Machine-learning estimates, not calculations

ML-predicted r2SCAN+rVV10 predicts that the YCo5(10-10)/TmMg(100) interface has a work per unit area to separate the interface into two free surfaces of 3.77 J/m².

ML-predicted r2SCAN+rVV10 gives P4/mmm MnPt(110) on Im-3m Mo(111) a work per unit area to separate the interface into two free surfaces of 3.9 J/m².

ML-predicted r2SCAN+rVV10 predicts that the TaSb2(10-1)/HoTl(100) interface has a work per unit area to separate the interface into two free surfaces of 2.43 J/m².

ML-predicted r2SCAN+rVV10 gives the Ni3Sn4(100)/Cs2S(100) interface (remark: this method failed a lab check: work of separation) a work per unit area to separate the interface into two free surfaces of 0.67 J/m².

ML-predicted r2SCAN+rVV10 gives the LaMg(110)/Ca3SnO(110) interface (remark: this method failed a lab check: work of separation) a work per unit area to separate the interface into two free surfaces of 0.91 J/m².

ML-predicted r2SCAN+rVV10 gives the Al(110)/Pd2B(010) interface a work per unit area to separate the interface into two free surfaces of 2.8 J/m².

ML-predicted r2SCAN+rVV10 gives the SrTl(110)/bcc W(111) interface a work per unit area to separate the interface into two free surfaces of 2.35 J/m².

ML-predicted r2SCAN+rVV10 gives V(110) on NaTaO3(001) (orthorhombic perovskite structure) (remark: this method failed a lab check: a work of adhesion's change between two substrates) a reversible work per unit area to separate the interface into two free surfaces of 2.46 J/m².

ML-predicted r2SCAN+rVV10 predicts that Fm-3m HfN(100) on Pa-3 PdSb2(111) has a work per unit area to separate the interface into two free surfaces of 2 J/m².

ML-predicted r2SCAN+rVV10 gives the V(110)/YPt2(111) interface a work per unit area to separate the interface into two free surfaces of 4.88 J/m².

ML-predicted r2SCAN+rVV10 gives the TaVO5(100)/CaMg2Sb2(10-11) interface a work per unit area to separate the interface into two free surfaces of 0.5 J/m².

ML-predicted r2SCAN+rVV10 predicts that P6/mmm LaZn5(0001) on P63/mmc Ru(0001) has a work per unit area to separate the interface into two free surfaces of 4.09 J/m².